Machine-learning estimates, not calculations

When NdZn(111) covered by Ti<sub>2</sub>O<sub>3</sub>(0001) is calculated with surrogate r2SCAN+rVV10, the work of separation per unit area is 2.8 J m-2.
We ran surrogate r2SCAN+rVV10 on SrBi<sub>2</sub>O<sub>4</sub>(100) covered by ThSe<sub>2</sub>(101) and found that its work of separation per unit area is 0.2 J m-2.
When CuPN<sub>2</sub>(110) covered by Ta<sub>2</sub>Ni(101) is calculated with surrogate r2SCAN+rVV10 (remark: this method failed a lab check: work of separation), the work of separation per unit area is 4.5 J m-2.
We ran surrogate r2SCAN+rVV10 on NaN<sub>3</sub>(11-20) covered by CuSe<sub>2</sub>(001) (remark: this method failed a lab check: work of separation) and found that its work of separation per unit area is 0.3 J m-2.
When Ca(100) covered by Ni<sub>2</sub>B(101) is calculated with surrogate r2SCAN+rVV10, the work of separation per unit area is 2.9 J m-2.
We ran surrogate r2SCAN+rVV10 on PtGe<sub>2</sub>(010) covered by Au(100) and found that its work of separation per unit area is 2.3 J m-2.
We ran surrogate r2SCAN+rVV10 on Immm Na2PtO2(011) on I-4 BAsO4(100) and found that its work of separation per unit area is 0.7 J m-2.
We ran surrogate r2SCAN+rVV10 on ZrH<sub>2</sub>(101) covered by NbP(101) and found that its work of separation per unit area is 2.6 J m-2.